Rough figures, taken from calculations and perturbed at random

According to approximate HSE06, a complex of a F_O substitution and substitutional Ge on the Al sublattice in α-Al2O3 has an energy gain upon F_O(+1) + Ge_Al(+1) → F_O–Ge_Al(+2) of -0.64 eV.
At the approximate HSE06 level, the Al_Hf-N_O pair in monoclinic HfO2 (P21/c) shows a complex binding energy for total charge -2 of -0.11 eV.
At the approximate HSE06 level, an indium atom occupying a gallium site beside calcium in place of one gallium atom in wurtzite GaN shows an energy gain upon Ca_Ga(0) + In_Ga(0) → Ca_Ga–In_Ga(0) of -0.3 eV.
According to approximate HSE06, a complex of C on the O site and Hf on the Si site in α-quartz SiO2 (remark: C_O–Hf_Si(+1) may not be converged; the host may rearrange around C_O–Hf_Si(+1)) has a binding energy (positive if they attract) (C_O(+1) + Hf_Si(0) → C_O–Hf_Si(+1)) of 1.01 eV.
According to approximate HSE06, Al on Si's site next to Si on C's site in 4H-SiC (P63mc) has a binding energy of the complex formed via Al_Si(0) + Si_C(+1) → Al_Si–Si_C(+1) of 1.22 eV.
According to approximate HSE06, the Ca_Al-Li_Al complex in wurtzite AlN (remark: the host may rearrange around Ca_Al–Li_Al(+2)) has a binding energy (Fermi level at the valence band's top) of 1.24 eV.
According to approximate HSE06, nitrogen in place of one oxygen atom next to titanium in place of one hafnium atom in zircon-type HfSiO4 has a binding energy, neutral complex from neutral partners of 0.7 eV.
According to approximate HSE06, the nearest-neighbour pair of Sb at a site normally held by Si and Ni at an interstitial site in Si-I has a neutral complex dissociation energy of -0.16 eV.
At the approximate HSE06 level, a complex of Ti occupying one Ga site and the O interstitial at nearest-neighbour separation in β-Ga2O3 (C2/m) shows a binding energy (positive if they attract) (Ti_Ga(+1) + O_i(0) → Ti_Ga–O_i(+1)) of 0.55 eV.